Task: estimate the ML-DFT-r2SCAN result for LaNbO4 (space group C2/c).
Answer: total (electronic + ionic) dielectric constant 23.0

Q: What does ML-DFT-r2SCAN give for a (001)-oriented surface of Li4OF2 (space group I4/mmm)?
A: The ionisation energy is 4.78 eV.

Q: What does ML-DFT-r2SCAN give for a (113)-oriented surface of W5Al3 (space group P-4m2)?
A: The E_surf is 2.61 J/m^2.

Q: What does ML-DFT-HSE06 give for BaPr2MnS5 (space group I4/mcm) (remark: 4f levels left out)?
A: The predicted band gap E_g is 2.11 eV.

Q: What does ML-DFT-r2SCAN give for crystalline WRu on amorphous HfSiO4 (remark: a learned potential made the glass)?
A: The ideal work of separation with unrelaxed surfaces is 1.71 J/m^2.

Task: estimate the ML-DFT-r2SCAN result for Sr5In4Te4S7 (space group Imm2).
Answer: Tr(κ_L)/3 of the isotopically pure material at room temperature (BTE, r2SCAN functional) 1.24 W/mK

Q: What does ML-DFT-r2SCAN give for FeCo2Cu (space group P4/nmm)?
A: The ω_p is 6.52 eV.

Q: What does ML-DFT-r2SCAN give for the Mg_Ti–Ti_Mg double antisite in Ca2MgTi2O7 (space group P-421m) (charge: 0)?
A: The formation energy of a pair of neighbouring anti-site defects is 0.74 eV.